Estimated by a model fitted to DFT

ML-predicted r²SCAN+rVV10 run on Ta₃B₂(111)/rhombohedral MoS₂(0001) (remark: this method failed a lab check: work of separation) finished: work of separation = 1.4 J/m²
ML-predicted r²SCAN+rVV10 run on NiAl(111)/Nb₆C₅(110) finished: work of separation = 4.1 J/m²